Predictions of a model fitted to DFT for materials that may not exist (not first-principles results).

an ML model of a learned potential run on glassy 55Sc2O3-34.1SiO2-10.9MgO (mol%) finished: mass per unit volume = 3.5 g/cm³
an ML model of a learned potential run on non-crystalline Si23.8Al15.8O38.7N21.7 finished: mass per unit volume = 2.8 g/cm³
an ML model of a learned potential run on non-crystalline GaAsTe (atomic ratio Ga:As:Te = 16:10:74) finished: mass per unit volume = 5.5 g/cm³
an ML model of a learned potential run on non-crystalline GeAsS (atomic ratio Ge:As:S = 43:38:19) finished: mass per unit volume = 4.4 g/cm³
an ML model of a learned potential run on non-crystalline GaSeS (atomic ratio Ga:Se:S = 24:62:14) finished: mass per unit volume = 4.1 g/cm³
an ML model of a learned potential run on amorphous Ga5As4S91 finished: mass per unit volume = 2.2 g/cm³
an ML model of a learned potential run on non-crystalline La14.8Si14.5Al7.8O62.9 finished: mass per unit volume = 4.2 g/cm³
an ML model of a learned potential run on non-crystalline GeAsSe (atomic ratio Ge:As:Se = 19:6:75) finished: mass per unit volume = 4.0 g/cm³
an ML model of a learned potential run on non-crystalline GaAsSbSe (atomic ratio Ga:As:Sb:Se = 19:20:13:48) finished: mass per unit volume = 4.9 g/cm³
an ML model of a learned potential run on amorphous Si35Sb11As14Se27S13 finished: mass per unit volume = 3.5 g/cm³
an ML model of a learned potential run on amorphous Ti56Te44 oxynitride with 28% N finished: mass per unit volume = 4.7 g/cm³
an ML model of a learned potential run on amorphous Ta55Si45 oxide finished: mass per unit volume = 4.7 g/cm³
an ML model of a learned potential run on non-crystalline GaAsSeS (atomic ratio Ga:As:Se:S = 26:29:20:25) finished: mass per unit volume = 4.1 g/cm³
an ML model of a learned potential run on non-crystalline Ti35.2O53.8N11 finished: mass per unit volume = 4.5 g/cm³
an ML model of a learned potential run on non-crystalline GeTe (atomic ratio Ge:Te = 51:49) finished: mass per unit volume = 5.3 g/cm³
an ML model of a learned potential run on amorphous Si78Y11Mg11 oxide finished: mass per unit volume = 2.6 g/cm³